Predictions of a model fitted to DFT for materials that may not exist:

amorphous Sb46Ga20Sn4S30; ML-r²SCAN+rVV10 (remark: a learned potential made the glass); energy of formation ΔEf: -0.2 eV atom⁻¹
amorphous Sb8Ag85S7; ML-r²SCAN+rVV10 (remark: a learned potential made the glass); energy of formation ΔEf: 0.0 eV atom⁻¹
glassy Ti0.27Te0.36Se0.37; ML-r²SCAN+rVV10 (remark: a learned potential made the glass); energy of formation ΔEf: -0.6 eV atom⁻¹
glassy Zn0.58Ge0.42O1.42; ML-r²SCAN+rVV10 (remark: a learned potential made the glass); energy of formation ΔEf: -1.7 eV atom⁻¹
glassy Te0.59Nb0.17Ba0.16Hf0.08O1.925; ML-r²SCAN+rVV10 (remark: a learned potential made the glass); energy of formation ΔEf: -2.0 eV atom⁻¹
amorphous Zr56Ca44 oxide; ML-r²SCAN+rVV10 (remark: a learned potential made the glass); energy of formation ΔEf: -3.5 eV atom⁻¹
glassy Hf0.4Zr0.28Si0.25Ta0.07O2.035; ML-r²SCAN+rVV10 (remark: a learned potential made the glass); energy of formation ΔEf: -3.4 eV atom⁻¹
glassy Ba0.13Te0.48Se0.25S0.14; ML-r²SCAN+rVV10 (remark: a learned potential made the glass); energy of formation ΔEf: -0.3 eV atom⁻¹
amorphous Co88B9Cr3; ML-r2SCAN meta-GGA (remark: a learned potential made the glass); energy of formation ΔEf: 0.1 eV atom⁻¹
amorphous Al5Mg95; ML-r²SCAN+rVV10 (remark: a learned potential made the glass); energy of formation ΔEf: 0.0 eV atom⁻¹
a-Fe0.77Ga0.04Sr0.04B0.15; ML-r2SCAN meta-GGA (remark: a learned potential made the glass); energy of formation ΔEf: 0.1 eV atom⁻¹
glassy P0.13C0.42H0.45 (mass density 2.374 g cm⁻³); ML-r²SCAN+rVV10 (remark: a learned potential made the glass); energy of formation ΔEf: 0.2 eV atom⁻¹
glassy Ti0.33Ge0.19Te0.48; ML-r²SCAN+rVV10 (remark: a learned potential made the glass); energy of formation ΔEf: -0.3 eV atom⁻¹
glassy Ge0.15As0.26Te0.12Se0.47; ML-r²SCAN+rVV10 (remark: a learned potential made the glass); energy of formation ΔEf: -0.1 eV atom⁻¹
glassy SiGeAlCaOxNy (Si:Ge:Al:Ca = 42:27:24:7, O:N = 70:30); ML-r²SCAN+rVV10 (remark: a learned potential made the glass); energy of formation ΔEf: -2.1 eV atom⁻¹
glassy Li0.5Si0.27N0.23; ML-r2SCAN meta-GGA (remark: a learned potential made the glass); energy of formation ΔEf: -0.7 eV atom⁻¹
amorphous As33Ge33Se34; ML-r²SCAN+rVV10 (remark: a learned potential made the glass); energy of formation ΔEf: 0.0 eV atom⁻¹
a-Fe0.61Mo0.1B0.29; ML-r2SCAN meta-GGA (remark: a learned potential made the glass); energy of formation ΔEf: 0.0 eV atom⁻¹
amorphous Co66Fe20B7Ti7; ML-r2SCAN meta-GGA (remark: a learned potential made the glass); energy of formation ΔEf: 0.0 eV atom⁻¹
glassy Ge0.51Te0.35Se0.14; ML-r²SCAN+rVV10 (remark: a learned potential made the glass); energy of formation ΔEf: 0.0 eV atom⁻¹
amorphous Si64Nb28Sr8 oxide; ML-r²SCAN+rVV10 (remark: a learned potential made the glass); energy of formation ΔEf: -3.0 eV atom⁻¹
glassy Ge0.45As0.23Te0.32; ML-r²SCAN+rVV10 (remark: a learned potential made the glass); energy of formation ΔEf: 0.1 eV atom⁻¹
glassy In0.46Sn0.4Si0.14O1.77; ML-r²SCAN+rVV10 (remark: a learned potential made the glass); energy of formation ΔEf: -1.9 eV atom⁻¹
glassy Y0.48Ca0.32Lu0.2O1.34; ML-r²SCAN+rVV10 (remark: a learned potential made the glass); energy of formation ΔEf: -3.6 eV atom⁻¹